Machine-learning estimates, not calculations

| Crystal | Space group | System | Functional | Remark | (−/2−) CTL below the CBM [eV] |
|---|---|---|---|---|---|
| monoclinic HfO2 | P2_1/c | Ti_Hf-W_Hf pair | ML-HSE | shallow levels aren't counted | 0.61 |